Fe2(ScO4)Cl (space group C2/c) / ML-r²SCAN+U / separation of the two highest valence bands in the VBM spin channel: 0.016 eV
Pb2CdNpO6 (space group P21/c) / ML-r²SCAN+U / separation of the two highest valence bands in the VBM spin channel: 0.002 eV
Na3UMnVSe6 (space group C2/m) / ML-r2SCAN / separation of the two highest valence bands in the VBM spin channel: 0.077 eV
EuLi2SiO4 (space group I-42d) / ML-r2SCAN / separation of the two highest valence bands in the VBM spin channel: 0.000 eV
TlBiCuCl6 (space group C2) / ML-r²SCAN+U+rVV10 / separation of the two highest valence bands in the VBM spin channel: 0.130 eV
Ge13H13CuKSe2O3S (space group P-1) / ML-r²SCAN+rVV10 / separation of the two highest valence bands in the VBM spin channel: 0.159 eV
Cu2MnHfSe4 (space group Pmn21) / ML-r2SCAN / separation of the two highest valence bands in the VBM spin channel: 0.007 eV
Ca2CuMoO6 (space group P21/c) / ML-r2SCAN / separation of the two highest valence bands in the VBM spin channel: 0.004 eV
Rb2UO2F4 (space group C2/m) / ML-r2SCAN / separation of the two highest valence bands in the VBM spin channel: 0.369 eV
Ca2CoWO6 (space group R3) / ML-r²SCAN+U / separation of the two highest valence bands in the VBM spin channel: 0.016 eV
CuNi(SO4)2 (space group P21/c) / ML-r²SCAN+U / separation of the two highest valence bands in the VBM spin channel: 0.079 eV
Sc2V2SbP7O28 (space group P1) / ML-r²SCAN+U / separation of the two highest valence bands in the VBM spin channel: 0.036 eV